{"formula": "ZrBr4", "sg": "P2/c, #13", "xc": "ML-r²SCAN+SOC", "r²SCAN energy gap with spin-orbit interaction [eV]": 3.0}
{"formula": "HgInAlS4", "sg": "I222, #23", "xc": "ML-r²SCAN+SOC", "r²SCAN energy gap with spin-orbit interaction [eV]": 1.9}
{"formula": "Li2HgCl4", "sg": "I-4, #82", "xc": "ML-r²SCAN+SOC", "r²SCAN energy gap with spin-orbit interaction [eV]": 3.4}
{"formula": "Na2LiY3Se6", "sg": "C2/m, #12", "xc": "ML-r²SCAN+SOC", "r²SCAN energy gap with spin-orbit interaction [eV]": 2.1}
{"formula": "CaInSeI", "sg": "P3m1, #156", "xc": "ML-r²SCAN+SOC", "r²SCAN energy gap with spin-orbit interaction [eV]": 1.8}
{"formula": "Mg3ZnO4", "sg": "P-43m", "xc": "ML-r²SCAN+SOC", "r²SCAN energy gap with spin-orbit interaction [eV]": 3.2}
{"formula": "Te3As12P4S9", "sg": "C2/m", "xc": "ML-r²SCAN+SOC", "r²SCAN energy gap with spin-orbit interaction [eV]": 0.7}
{"formula": "Na4ScPdAuBr6Cl6", "sg": "R3, #146", "xc": "ML-r²SCAN+SOC", "r²SCAN energy gap with spin-orbit interaction [eV]": 1.3}
{"formula": "BNO4", "sg": "Pbcm, #57", "xc": "ML-r²SCAN+SOC", "r²SCAN energy gap with spin-orbit interaction [eV]": 4.0}
{"formula": "ZrTl5SbP2Se11", "sg": "I4/mcm, #140", "xc": "ML-r²SCAN+SOC", "r²SCAN energy gap with spin-orbit interaction [eV]": 1.1}
{"formula": "Cs3NiF7", "sg": "P4/mbm, #127", "xc": "ML-r²SCAN+SOC", "r²SCAN energy gap with spin-orbit interaction [eV]": 1.3}
{"formula": "Ti2SnO5", "sg": "C2/m, #12", "xc": "ML-r²SCAN+SOC", "r²SCAN energy gap with spin-orbit interaction [eV]": 1.4}
{"formula": "Li2AlBO4", "sg": "I-4, #82", "xc": "ML-r²SCAN+SOC", "r²SCAN energy gap with spin-orbit interaction [eV]": 6.9}
{"formula": "C7Br4CaCl2", "sg": "P2_1, #4", "xc": "ML-r²SCAN+SOC", "r²SCAN energy gap with spin-orbit interaction [eV]": 3.0}
{"formula": "K2Be2S3", "sg": "C2/c, #15", "xc": "ML-r²SCAN+SOC", "r²SCAN energy gap with spin-orbit interaction [eV]": 3.8}
{"formula": "Cs3Rb5NaH9", "sg": "C2/m", "xc": "ML-r²SCAN+SOC", "r²SCAN energy gap with spin-orbit interaction [eV]": 3.0}
{"formula": "H17C11N3O3", "sg": "P2/m", "xc": "ML-r²SCAN+SOC", "r²SCAN energy gap with spin-orbit interaction [eV]": 2.8}
{"formula": "YBiSnO5", "sg": "Pbca, #61", "xc": "ML-r²SCAN+SOC", "r²SCAN energy gap with spin-orbit interaction [eV]": 3.1}
{"formula": "SrNiO2", "sg": "Cmcm, #63", "xc": "ML-r²SCAN+SOC", "r²SCAN energy gap with spin-orbit interaction [eV]": 0.9}
{"formula": "Rb2NaInH6", "sg": "Fm-3m, #225", "xc": "ML-r²SCAN+SOC", "r²SCAN energy gap with spin-orbit interaction [eV]": 2.0}
{"formula": "K2ZrF4Cl2", "sg": "P-1", "xc": "ML-r²SCAN+SOC", "r²SCAN energy gap with spin-orbit interaction [eV]": 5.6}
{"formula": "AlCu2HF6", "sg": "P-1, #2", "xc": "ML-r²SCAN+SOC", "r²SCAN energy gap with spin-orbit interaction [eV]": 1.3}
{"formula": "Ba3P3O10Cl", "sg": "P212121", "xc": "ML-r²SCAN+SOC", "r²SCAN energy gap with spin-orbit interaction [eV]": 6.2}
{"formula": "C7H10Al3FPtO12P3", "sg": "P-1", "xc": "ML-r²SCAN+SOC", "r²SCAN energy gap with spin-orbit interaction [eV]": 2.4}
{"formula": "LiScMn2F8", "sg": "P-1", "xc": "ML-r²SCAN+SOC", "r²SCAN energy gap with spin-orbit interaction [eV]": 3.8}
{"formula": "K2BaCr2O8", "sg": "R-3m, #166", "xc": "ML-r²SCAN+SOC", "r²SCAN energy gap with spin-orbit interaction [eV]": 3.3}
{"formula": "AlGa3Ge2Se2S6", "sg": "P2_1, #4", "xc": "ML-r²SCAN+SOC", "r²SCAN energy gap with spin-orbit interaction [eV]": 2.1}
{"formula": "TlGdMo2O8", "sg": "P-3m1, #164", "xc": "ML-r²SCAN+SOC", "r²SCAN energy gap with spin-orbit interaction [eV]": 4.1}
{"formula": "K2LiAs", "sg": "P6_3/mmc, #194", "xc": "ML-r²SCAN+SOC", "r²SCAN energy gap with spin-orbit interaction [eV]": 0.9}
{"formula": "Na4SiO4", "sg": "P-1", "xc": "ML-r²SCAN+SOC", "r²SCAN energy gap with spin-orbit interaction [eV]": 4.0}
{"formula": "C20H20CuN10O8", "sg": "P-1, #2", "xc": "ML-r²SCAN+SOC", "r²SCAN energy gap with spin-orbit interaction [eV]": 1.8}
{"formula": "Cs4RbKSb2", "sg": "P-6m2, #187", "xc": "ML-r²SCAN+SOC", "r²SCAN energy gap with spin-orbit interaction [eV]": 0.4}